1. orthorhombic Ta2Zn9Cu9Pt4 in Immm: ML-r2SCAN, quasi-harmonic to first order mean linear thermal expansion at 300 K by r2SCAN 13.2 10⁻⁶/K
2. perovskite CaTcO3: ML-DFT (r2SCAN) (remark: without LO-TO splitting) highest zone-center phonon frequency 752 cm-1
3. triclinic Sr2CaWO6 in P-1: ML-r2SCAN+U bulk modulus 128 GPa
4. Ag2CdZn3Al2Te8 in P1, Li on Cd's site, in the growth that favours it most: ML-r2SCAN with HSE06 band edges (remark: further charges may be stable) formation energy with Fermi level in mid gap -0.18 eV
5. (20-21) hexagonal NaSr2GaSn8Au3 surface in P-6m2: ML-r2SCAN+rVV10 work function 3.90 eV
6. Au6NiO12 in P1: ML-r2SCAN, without spin-orbit coupling, over all directions mean electron effective mass 2.29 m_e
7. rhombohedral ScGeTe3 in R-3: ML-r2SCAN+rVV10 bulk modulus 26.6 GPa
8. Nb2O5-Y2O3-SiO2 glass (molar ratio 49.5:37.4:13.1): ML-r2SCAN+rVV10 (remark: a learned potential made the glass) density 4.83 g/cm³
9. monoclinic Mg3IrZn2 in P2/m: ML-hybrid DFT (HSE06) estimated band gap 0.00 eV
10. cubic RbBaH3 in Pm-3m: ML-DFT (r2SCAN) (remark: without LO-TO splitting) highest zone-center phonon frequency 842 cm-1
11. trigonal K2V2MoRuF12 in P312: ML-r2SCAN+U and HSE06 electronic permittivity 2.29
12. orthorhombic BaNiS2 in Cmcm, pair of Ni_Ba and Ba_Ni antisite defects, charge: 0: ML-DFT (r2SCAN) energy to exchange two nearby atoms 3.72 eV
13. Ga2O3-ZnO glass (molar ratio 55:45): ML-r2SCAN+rVV10 (remark: a learned potential made the glass) density 5.25 g/cm³
14. rhombohedral Ti5Al2C3 (0001)/orthorhombic Ag2SO4 (001) interface: ML-r2SCAN+rVV10 with HSE06 band edges (remark: this method failed a lab check) electron barrier 0.47 eV
15. hexagonal BaHfSe3 in P6_3cm: ML-r2SCAN+rVV10 estimated band gap 0.32 eV
16. amorphous SiO2/HfO2 with an oxide layer of 50% Al and 50% Mg, at 10.9×10¹⁴ cations/cm²: ML-DFT (r2SCAN) (remark: a learned potential made the glass; this method failed a lab check; the HfO2 is largely crystalline) threshold shift -0.129 V
17. hexagonal Ca2AlCu3Si in P6mm: ML-DFT (r2SCAN) formation energy -0.32 eV/atom
18. Al0.55Si0.33Ti0.12O0.95N0.51 glass: an ML model of a learned potential density 2.97 g/cm³
19. Cu, single silver impurity atom: ML-DFT (r2SCAN) heat of solution from its element 0.61 eV
20. Ga2AsSb (110) with a Nb3Ir overlayer: ML-DFT (r2SCAN) interface energy 0.88 J/m²
21. NaLaAg2(TlO3)2 in P21/c: ML-hybrid DFT (HSE06) estimated band gap 1.57 eV
22. orthorhombic CuBiZrS4 in Imma: ML-DFT (r2SCAN) (remark: without LO-TO splitting) highest zone-center phonon frequency 339 cm-1
23. Ga0.8125In0.1875As/AlP0.125As0.875 interface, (001) orientation, at the in-plane lattice constant of InP: ML-HSE06+SOC (remark: this method failed a lab check) hole barrier from the first layer into the second 0.53 eV
24. Zr10Se3N10O2 in I-4m2: ML-GW (G0W0 from r2SCAN) estimated band gap 1.64 eV
25. Si0.58Mg0.17Ba0.17Al0.08O0.35N0.85 glass: ML-r2SCAN with HSE06's shift (remark: a learned potential made the glass; this method failed a lab check) estimated Tauc gap 4.14 eV
26. tetragonal ordered ZnTe0.25Se0.75 in I-42m: ML-r2SCANh formation energy -0.82 eV/atom
27. amorphous Zr60La40 oxynitride with 34% N: ML-r2SCAN+rVV10 (remark: a learned potential made the glass) Young's modulus 106 GPa
28. O-terminated diamond (001) with an AuGa2 overlayer: ML-DFT (r2SCAN) interface energy -2.21 J/m²
29. tetragonal La2CoAuN in P4/mmm: ML-DFT (r2SCAN) bulk modulus 100 GPa
30. (Yb,Sn)Ox-inserted amorphous SiO2/HfO2 (inserted cations: 75% Yb, 25% Sn): ML-DFT (r2SCAN) (remark: a learned potential made the glass; this method failed a lab check; the HfO2 is largely crystalline) threshold shift -0.196 V
31. Al2Hf3N5 in P3m1: ML-DFT (r2SCAN) (remark: without LO-TO splitting) highest zone-center phonon frequency 716 cm-1
32. 2L-CaPSe3: ML-r2SCAN+rVV10 (remark: this method failed a lab check) work of separation 0.215 J/m²